Rough figures, taken from calculations and perturbed at random

Compound, Space group, Case, Functional, Remark, Result
wurtzite AlN, -, Ti on the Al sublattice adjacent to Zr occupying one Al site, approximate HSE06, -, binding energy (positive if they attract) (Fermi level at mid-gap) -0.33 eV
3C-SiC, F-43m, vacancy on the carbon site next to a V_C vacancy, approximate HSE06, -, binding energy of the complex formed via v_C(+1) + v_C(+1) → v_C–v_C(+2) 1.37 eV
β-Ga2O3, -, Hf_Ga-V_Ga complex, approximate HSE06, Hf_Ga–v_Ga can rearrange into a lower defect; v_Ga can rearrange into a lower defect, pair binding energy (Hf_Ga(+1) + v_Ga(-1) → Hf_Ga–v_Ga(0)) 1.02 eV
monoclinic HfO2, -, substitutional carbon on the oxygen sublattice beside a Ba_Hf substitution, approximate HSE06, -, binding energy of the complex formed via Ba_Hf(-2) + C_O(-2) → Ba_Hf–C_O(-4) -1.72 eV
wurtzite GaN, P63mc, Li_Ga-Mg_Ga pair, approximate HSE06, -, Fermi-level-dependent binding energy at mid-gap -0.89 eV